Surrogate-model predictions

estimated r²SCAN+rVV10 gives SrAu2O4(110) covered by CaI2(0001) an ideal work of separation (W_sep) of 0.5 J m-2.

estimated r²SCAN+rVV10 gives VIr3(111) covered by Os(10-10) an ideal work of separation (W_sep) of 5.7 J m-2.

estimated r²SCAN+rVV10 gives Pt2Ge(10-11) covered by Mo3Si(100) an ideal work of separation (W_sep) of 4.2 J m-2.

estimated r²SCAN+rVV10 predicts that Fm-3m ScS(100) on I41/a SrWO4(112) (remark: this method failed a lab check: work of separation) has an ideal work of separation (W_sep) of 0.8 J m-2.